Q: What does ML-DD-RSH-CAM give for O at the N position (O_N) in Li2SiN2 in I4/mmm (remark: further charges may be stable)?
A: The transition level above valence band (+1/0) is 4.65 eV.

Q: What does ML-HSE give for Gd on Ca's site in BaCa2O3 in Immm (remark: further charges may be stable; 4f levels left out)?
A: The transition level above valence band (+1/0) is 4.13 eV.

Q: What does ML-HSE give for Fe at the Te position (Fe_Te) in MgBe4Te5 in Cmc2_1 (remark: further charges may be stable)?
A: The transition level above valence band (+1/0) is 0.60 eV.

Task: estimate the ML-r²SCAN with HSE06 band edges result for F at the Se position (F_Se) in RhSbSe in P2_13 (remark: further charges may be stable).
Answer: transition level above valence band (+1/0) 1.11 eV

Q: What does ML-HSE give for vanadium at the Ga position in AgGaAl4S8 in F-43m (remark: further charges may be stable)?
A: The transition level above valence band (+1/0) is 0.10 eV.

Q: What does ML-r²SCAN+rVV10 with HSE06 band edges give for Sn on Ga's site in GaSb in P63mc (remark: further charges may be stable)?
A: The transition level above valence band (+1/0) is 0.71 eV.

Task: estimate the ML-HSE result for Al on As's site in As2O5 in P212121 (remark: further charges may be stable).
Answer: transition level above valence band (+1/0) 0.54 eV

Task: estimate the ML-DD-RSH-CAM result for Bi at the W position (Bi_W) in WO(As2O7) in C2/m (remark: further charges may be stable).
Answer: transition level above valence band (+1/0) 2.19 eV

Task: estimate the ML-HSE result for a native Cd interstitial (Cd_i) in BaZn2CdS4 in Pna2_1 (remark: further charges may be stable).
Answer: transition level above valence band (+1/0) 2.24 eV

Task: estimate the ML-r²SCAN with HSE06 band edges result for antisite S on the Al sublattice (S_Al) in Rb4Al2S5 in Pna2_1 (remark: further charges may be stable).
Answer: transition level above valence band (+1/0) 1.07 eV

Q: What does ML-HSE give for Se at the K position (Se_K) in K3ScU2O9 in P-3m1 (remark: further charges may be stable)?
A: The transition level above valence band (+1/0) is 2.53 eV.

Q: What does ML-HSE give for Ti at the Hf position (Ti_Hf) in Hf2ON2 in P1 (remark: further charges may be stable)?
A: The transition level above valence band (+1/0) is 0.03 eV.

Q: What does ML-HSE give for F at the Se position (F_Se) in BiRhSe in P2_13 (remark: further charges may be stable)?
A: The transition level above valence band (+1/0) is 0.68 eV.

Q: What does ML-HSE give for O on Sb's site in Sr3SbN in Pm-3m (remark: further charges may be stable)?
A: The transition level above valence band (+1/0) is 0.64 eV.

Task: estimate the ML-r²SCAN+rVV10 with HSE06 band edges result for Sb at the Ge position (Sb_Ge) in germanium(II) telluride in R3m (remark: further charges may be stable).
Answer: transition level above valence band (+1/0) 0.64 eV

Task: estimate the ML-DD-RSH-CAM result for Si at the B position (Si_B) in BAlF6 in R-3 (remark: further charges may be stable).
Answer: transition level above valence band (+1/0) 8.97 eV